Mn2C (space group #164) | ML-HSE06 hybrid DFT | estimated energy gap: 0.00 eV
Ba4Mg2GePbSe8 (space group #10) | ML-HSE06 hybrid DFT | estimated energy gap: 1.92 eV
BiInSe3 (space group #36) | ML-HSE06+D3 | estimated energy gap: 1.43 eV
CaSc2HfO6 (space group #146) | ML-HSE06 hybrid DFT | estimated energy gap: 6.39 eV
Ag2BeSnS4 (space group I-4) | an ML model of an optimally tuned hybrid with spin-orbit coupling | estimated energy gap: 2.41 eV
La3CoGaS7 (space group #14) | ML-HSE06+D3 | estimated energy gap: 2.68 eV
K2TiO2Te (space group #63) | ML-HSE06 hybrid DFT | estimated energy gap: 2.49 eV
Ba3TiTaPtO9 (space group #147) | ML-HSE06 hybrid DFT | estimated energy gap: 2.18 eV
NaBiTeS (space group R3m) | ML-HSE06 hybrid DFT | estimated energy gap: 1.74 eV
BaAg7FeIr7F48 (space group C2/m) | ML-HSE06 hybrid DFT | estimated energy gap: 0.08 eV
BaTl2Si2O8 (space group P-3) | ML-DD-RSH-CAM with spin-orbit coupling | estimated energy gap: 5.18 eV
C15H18F2O4 (space group #4) | ML-HSE06 hybrid DFT | estimated energy gap: 5.12 eV
zinc diselenide (ZnSe2) (space group #61) | ML-HSEsol | estimated energy gap: 1.60 eV
Fr4H2Pd3AuF6 (space group #2) | ML-GW (G0W0 from HSE06) | estimated energy gap: 2.91 eV
Tm2IrLa2 (space group #194) | ML-HSE06 hybrid DFT (remark: 4f levels left out) | estimated energy gap: 0.00 eV
RbKTa2Te2O12 (space group #44) | ML-HSE06 hybrid DFT | estimated energy gap: 4.22 eV
V4SbS8 (space group #216) | ML-HSE06 hybrid DFT | estimated energy gap: 0.09 eV
NaZrTiNbO7 (space group #141) | ML-HSE06 hybrid DFT | estimated energy gap: 3.84 eV
Pa2CCl2 (space group #166) | ML-HSE06 hybrid DFT | estimated energy gap: 0.00 eV
Na2SbCrF8 (space group Cmmm) | ML-HSE06 hybrid DFT | estimated energy gap: 3.54 eV
Ag2TeO3 (space group C2/m) | ML-PBE0 | estimated energy gap: 3.70 eV
Al2H12C12O7 (space group Pccn) | ML-G0W0 with spin-orbit coupling | estimated energy gap: 6.56 eV
CsCl-type potassium bromide | ML-HSE06 hybrid DFT | estimated energy gap: 5.40 eV
Cu2Ge2Te3S (space group #5) | ML-GW (G0W0 from r2SCAN) | estimated energy gap: 0.44 eV